Machine-learning estimates, not calculations

Within ML-r2SCAN+rVV10, a Pt(111) (Fm3̄m)/Ca₂SnO₄(010) (Pbam) junction (remark: this method failed a lab check: work of separation) is found to have a work of interfacial separation of 1.75 J m-2.
P-3m1 Ta2C(10-10) on C2/c GdNbO4(010) was studied in ML-r2SCAN+rVV10 (remark: this method failed a lab check: work of separation), where its work of interfacial separation equals 2.22 J m-2.
Within ML-r2SCAN+rVV10, an AgGaSe₂(101) (I4̄2d)/CdS(101̄0) (P6₃mc) junction is found to have a work of interfacial separation of 0.44 J m-2.
Within ML-r2SCAN+rVV10, an YPtSb(110) (F4̄3m)/TiS₃(101̄) (P2₁/m) junction is found to have a work of interfacial separation of 1.24 J m-2.
Fm-3m PbSe(111) on R-3c Ga2O3(0001) was studied in ML-r2SCAN+rVV10, where its work of interfacial separation equals 0.91 J m-2.
Within ML-r2SCAN+rVV10, a TaN(100) (Fm3̄m)/SrP(101̄0) (P6̄2m) junction (remark: this method failed a lab check: work of separation) is found to have a work of interfacial separation of 1.58 J m-2.
Within ML-r2SCAN+rVV10, a MgCu₂(110) (Fd3̄m)/YPt₃(100) (Pm3̄m) junction is found to have a work of interfacial separation of 3.82 J m-2.
Within ML-r2SCAN+rVV10, P63/mmc NiSb(10-10) on P-3m1 Ta2C(10-10) is found to have a work of interfacial separation of 3.5 J m-2.